Crystal; Space group; Theory; Bulk modulus [GPa]
Zn15Hf48BiN16; Fmm2, No. 42; ML-DFT (r2SCAN); 155
Ca4Bi2Te; I-42d, No. 122; ML-r2SCAN+rVV10; 38